# Surrogate-model predictions (not first-principles results)

β-AlGaO3/β-Al0.5In0.25Ga1.25O3 heterostructure grown on β-Al0.75In0.5Ga0.75O3(010) by an ML model of a dielectric-dependent hybrid + spin-orbit coupling (remark: this method failed a lab check) -> electron barrier from the first layer into the second -0.78 eV
scandium(0001) contact to single-layer α-In2Se3 (tetrahedral indium down) by ML-r2SCAN+rVV10 with HSE06 band edges (remark: this method failed a lab check) -> electron barrier 0.42 eV